According to ML-r²SCAN with HSE06 band edges, a V2Ga5/GaP(110) Schottky contact (remark: this method failed a lab check) has an n-type SBH of 1.25 eV. At the ML-HSE06+SOC level, the junction between In0.1875Al0.8125As0.5P0.5 and In0.875Al0.125As0.1875P0.8125 grown on GaAs(001) (remark: this method failed a lab check) shows a VBO (first layer relative to the second layer) of -0.37 eV. According to ML-DFT-r2SCAN, an amorphous SiO2/HfO2 gate stack with 75% Sn–25% In oxide dipole layer (remark: a learned potential made the glass; this method failed a lab check; the HfO2 is largely crystalline) has a change in threshold voltage of -0.043 V. According to ML-r²SCAN+rVV10 with HSE06 band edges, the Zr2Ni(110) (I4/mcm)/GaAs(111)B (F-43m) interface (remark: this method failed a lab check) has an n-type SBH of 0.87 eV.